Rough figures, taken from calculations and perturbed at random.

At the approximate r2SCAN with HSE06 band edges level, the n-SBH for W2B/Ge(110) (remark: this method failed its lab check) is about 0.5 eV.
Density functional theory with approximate r2SCAN+rVV10 with HSE06 band edges puts the n-SBH for a film of As(0001) on CuBr(110) (remark: this method failed a lab check: a barrier's change between two metals on one substrate) at about 1.16 eV.
The n-SBH for BeCo/β-Ga2O3(100) (remark: this method failed its lab check), according to approximate r2SCAN with HSE06 band edges, is about 0.27 eV.
System: a film of PrCd(100) on AlInAs2(001) [zincblende (100)] (remark: this method failed a lab check: a barrier's change between two metals on one substrate; 4f levels left out); functional: approximate r2SCAN+rVV10 with HSE06 band edges; n-SBH: 0.4 eV.
